| Formula | Symmetry | System | Theory | Remark | Ionization potential [eV] |
|---|---|---|---|---|---|
| TiO2 | Pbca | (100) surface | ML-r2SCAN meta-GGA | - | 7.84 |
| K$_{8}$Ge$_{4}$Se$_{9}$S$_{3}$ (102) | P1, no. 1 | - | ML-r2SCAN meta-GGA | - | 4.57 |
| BeAl4Pt2S9 | P-1 | (101) surface | ML-r2SCAN meta-GGA | - | 5.77 |
| Ba$_{2}$Mn$_{3}$MoF$_{16}$ (021) | Cm, no. 8 | - | ML-r2SCAN meta-GGA | - | 6.10 |
| Sr$_{4}$Mg$_{2}$AsN$_{3}$ (10$\bar{1}$1) | P$\bar{3}$m1, no. 164 | - | ML-r2SCAN meta-GGA | - | 2.35 |
| La$_{2}$O$_{3}$ (11$\bar{2}$3) | R32, no. 155 | - | ML-r2SCAN meta-GGA | - | 4.64 |
| CaLaAgTe$_{3}$ (100) | Pnma, no. 62 | - | ML-r2SCAN meta-GGA | - | 5.26 |
| Y9ScFe2O18 | C2/m | (10-1) surface | ML-r2SCAN meta-GGA | - | 4.79 |
| ordered Zn$_{0.75}$Cd$_{0.25}$S (001) | P2$_{1}$/c, no. 14 | - | ML-r2SCAN+rVV10 | - | 6.29 |
| Ba3Mg3IF19 | P1 | (-111) surface | ML-r2SCAN+rVV10 | - | 8.56 |
| NiZrO$_{3}$ (11$\bar{2}$0) | R3c, no. 161 | - | ML-r2SCAN meta-GGA | - | 5.99 |
| CaMg$_{3}$Se$_{4}$ (11$\bar{2}$0) | R3m, no. 160 | - | ML-r2SCAN meta-GGA | - | 5.84 |
| CdBeS2 | Pna21 | (100) surface | ML-r2SCAN meta-GGA | - | 6.50 |
| PdB$_{26}$N$_{27}$ (101) | P1, no. 1 | - | ML-r2SCAN meta-GGA | - | 5.65 |
| HgMn$_{3}$O$_{7}$ (1$\bar{1}$1) | P$\bar{1}$, no. 2 | - | ML-r2SCAN meta-GGA | - | 6.74 |
| Na$_{2}$Sr$_{2}$O$_{3}$ (10$\bar{2}$) | P2$_{1}$/c, no. 14 | - | ML-r2SCAN meta-GGA | - | 3.00 |
| ZrSnS$_{3}$ (021) | Pnma, no. 62 | - | ML-r2SCAN+rVV10 | - | 5.54 |
| PbI$_{2}$ (201) | Pnma, no. 62 | - | ML-r2SCAN+rVV10 | - | 6.35 |
| SmLu3Al2O9 | P21/c | (111) surface | ML-r2SCAN meta-GGA | 4f levels left out | 5.96 |
| BaLaY$_{3}$Ge$_{3}$O$_{13}$ (10$\bar{1}$) | P$\bar{1}$, no. 2 | - | ML-r2SCAN meta-GGA | - | 6.13 |
| CaGe3Bi4Pb2Se14 | P-1 | (-211) surface | ML-r2SCAN+rVV10 | - | 5.34 |
| FrBrO3 | R3m | (11-20) surface | ML-r2SCAN meta-GGA | - | 6.55 |
| Ba3W2O9 | R-3m | (0001) surface | ML-r2SCAN meta-GGA | - | 5.06 |
| Ba$_{3}$NbP$_{3}$O (001) | Pnma, no. 62 | - | ML-r2SCAN+rVV10 | - | 3.31 |